Learned estimates of DFT results for possibly hypothetical materials (not calculations).

We ran ML-DFT-r2SCAN on the Zr₂Pd/InGaAs₂(001) metal-semiconductor junction and found that its interface energy is -0.47 J/m^2. We ran ML-r2SCAN+rVV10 on ScZr₂Zn₅(100) (I4/mmm, #139) and found that its electron work function is 4.07 eV. We ran ML-DFT-r2SCAN on amorphous Ge26Si30Se44 (remark: a learned potential made the glass) and found that its total dielectric constant (electronic + ionic) is 11.9. When In₀.₂₅Al₀.₁₈₇₅Ga₀.₅₆₂₅As/AlP₀.₁₈₇₅As₀.₈₁₂₅ (substrate: InP(110)) is calculated with ML-HSE06 + SOC (remark: this method failed a lab check), the valence band offset Ev(In₀.₂₅Al₀.₁₈₇₅Ga₀.₅₆₂₅As) − Ev(AlAs₀.₈₁₂₅P₀.₁₈₇₅) is 0.42 eV. When Ca₃CoNb₂O₉ (P1̄, #2) is calculated with ML-r2SCAN+U, the effective mass (holes) is 9.1 mₑ. When Sr₃RuO₅ (P6₃/mmc, #194) is calculated with ML-DFT-r2SCAN, the bulk modulus B0 is 108 GPa. When Sr₁₅Ta₂Nb₃Co₅O₃₅ (P2₁, #4) is calculated with ML-DFT-r2SCAN, the effective mass (holes) is 5.0 mₑ. We ran an ML model of a learned potential on amorphous Si79La15Pt6 oxynitride with 33% N and found that its mass density is 3.48 g/cm^3. We ran ML-DFT-r2SCAN on Mg₆ZnSn (Amm2, #38) and found that its shear modulus μ is 16.9 GPa. When glassy Te-As-S (40 at.% As and 12 at.% S, balance Te) is calculated with an ML model of a learned potential, the mass density is 5.03 g/cm^3. We ran ML-DFT-r2SCAN on Ag₃Au₅S₄ (R3̄m, #166) and found that its shear modulus μ is 8.2 GPa. We ran ML-DFT-r2SCAN on a neutral chromium vacancy in La₃CrMoO₆S₃ (P6₃/m, #176) (in the chromium-rich limit) and found that its formation energy E_f is 5.12 eV.